Please note that all values here are machine-learned estimates of the indicated method's results, not actual calculations or measurements. Some random noise has been added.

For reference, the estimated r2SCAN segregation energy for a single Sn atom replacing Ge located at the Ge(111)/Zr (hcp) boundary (remark: an idealized interface) is -0.2 eV.
Checked the estimated HSE06 interstitial binding energy (relative to the existing neutral cluster and a distant neutral interstitial, positive if bound) for germanium containing one Mo atom in an interstitial position attached to a dopant-vacancy complex of composition C2V and got 4.6 eV.
Based on estimated r2SCAN, the dopant segregation energy for one Zn atom in an interstitial position where ZrGe2 meets Si(001) (remark: an idealized interface) is estimated at -1.7 eV.
Property: work of separation; system: Ir(111) on HfO2(111) (baddeleyite structure) with B at a coverage of 1/2 ML trapped beneath the film (remark: not checked against measurements); estimated r2SCAN value: 1.6 J/m2.
